# Approximate values from a learned model (not calculations)

Calculations on Ni migration by the interstitial mechanism in ZrNi3 [P63/mmc] (path: the easiest) with ML-r2SCAN on a learned potential's paths yield an activation barrier for hopping of 0.40 eV.
With ML-r2SCAN+rVV10, we obtain for bilayer NbMnTe2 (remark: this method failed a lab check) a reversible work of separation per unit interface area of 0.358 J/m².
With ML-DFT (r2SCAN), we obtain for copper metasilicate [P21/c] a mh* of 11.6 m0.
Calculations on Sc4Se5S [C2/m] with ML-r2SCAN+rVV10 yield a shear elastic modulus of 32.1 GPa.
With ML-DFT (r2SCAN), we obtain for MgSb2Sn [I-42d] a high-frequency dielectric constant ε∞ (r2SCAN) of 12.0.
With ML-r2SCAN, quasi-harmonic to first order, we obtain for Cu2Ni3W [C2/m] a mean linear thermal expansion coefficient at room temperature from r2SCAN of 10.5 ppm/°C.
With ML-DFT (r2SCAN), we obtain for Cu4F18Li2Mg2ORa2 [Pnma] a bulk modulus of 75 GPa.
Calculations on Bi2CaO16Ta4Zr [R3] with ML-DFT (r2SCAN) yield a predicted Eg of 3.87 eV.
With an ML model of the bands' velocities (r2SCAN, with PBEsol's spin-orbit correction), we obtain for BaTl [Pm-3m] a r2SCAN plasma frequency of 4.46 eV.
Calculations on the (001) surface plane of caesium ruthenate [P1] with ML-r2SCAN+rVV10 yield an ionization potential of 3.19 eV.
Calculations on orthorhombic Fe2O12W3 with ML-hybrid DFT (HSE06) yield a predicted Eg of 4.11 eV.
With ML-DFT (r2SCAN), we obtain for Au2SnAs [Pmc21] a bulk modulus of 82 GPa.
With ML-r2SCAN+rVV10 on a learned potential's paths, we obtain for Al(i) migration in ordered Ga0.875Al0.125P [F-43m] (ion charge: 3, path: the easiest) an activation barrier for hopping of 1.25 eV.
With ML-r2SCAN+rVV10 with HSE06 band edges, we obtain for tetragonal Ga2Te5(121) on rhombohedral RbTmS2(10-14) (remark: 4f levels left out) a valence band offset ΔEv (positive if lower in RbTmS2) of 0.69 eV.
Calculations on OsC3O3F2 [P31] with ML-DFT (r2SCAN) yield a mh* of 22.2 m0.
With ML-DFT (r2SCAN), we obtain for AlLu3O6 [R-3] an ε_inf of 3.72.
With ML-DFT (r2SCAN), we obtain for the (010) surface of Al2Se3 [Cmc21] a surface energy of 0.27 J/m².
Calculations on Sb2Te3 monolayer supported on Td-MoTe2 with ML-r2SCAN+rVV10 yield an unrelaxed work of separation W_sep of 0.27 J/m².
Calculations on a crystalline Mo3Ti/a-ZrO2 gate stack with ML-DFT (r2SCAN) (remark: a learned potential made the glass; this method failed a lab check) yield a Φm,eff of 3.83 eV.
Calculations on the (001) surface plane of Al9Mn3Sc2 [P4/nbm] with ML-DFT (r2SCAN) yield a surface energy of 1.56 J/m².
Calculations on amorphous Si96Y4 oxide with ML-DFT (r2SCAN) (remark: a learned potential made the glass) yield a formation energy per atom of -2.95 eV/atom.
With ML-hybrid DFT (HSE06), we obtain for Ac3GeRbTe4Zn [I4132] a predicted Eg of 0.95 eV.
Calculations on Cu3K2Na6RbS6 [P-1] with ML-r2SCAN+rVV10 yield a mh* of 4.3 m0.
With ML-DFT (r2SCAN), we obtain for a crystalline NiC/a-Al2O3 gate stack, interfacial oxygen 4.5 nm⁻² (remark: a learned potential made the glass; this method failed a lab check) a Φm,eff of 4.75 eV.
With ML-r2SCAN+U, we obtain for Co2Cr4Hf3O24Ta4 [P21/m] a mh* of 12.7 m0.
With ML-DFT (r2SCAN), we obtain for Se2Ti3Zn [Pmm2] a formation energy from the elements of -0.90 eV/atom.
With ML-r2SCAN with HSE06 band edges, we obtain for interstitial O in LiDyW2O8 [P2/c] (in the growth that favours it most) (remark: further charges may be stable) a defect formation energy at mid-gap of 2.61 eV.
With ML-r2SCAN+rVV10, we obtain for cubic TiIr3(100)/trigonal SrZn2As2(10-11) (remark: this method failed a lab check) a work of separation (WoS) of 2.31 J/m².
Calculations on amorphous Si17Sb7Se35Ga41 with ML-r2SCAN+D3 (remark: a learned potential made the glass) yield a predicted bandgap without tail states of 1.65 eV.
With ML-HSE06 + spin-orbit coupling, we obtain for ZnTe/Al0.4375Ga0.5625As0.3125Sb0.6875 on InAs0.625P0.375(001) (remark: this method failed a lab check) a valence band offset ΔEv (positive if lower in Al0.4375Ga0.5625As0.3125Sb0.6875) of -0.41 eV.
Calculations on KNa4Ca4(AsO4)4F [P1] with ML-hybrid DFT (HSE06) yield a predicted Eg of 5.87 eV.
Calculations on Pd11Au2Tl2InMo2 [Cmmm] with ML-DFT (r2SCAN) yield a shear elastic modulus of 46.9 GPa.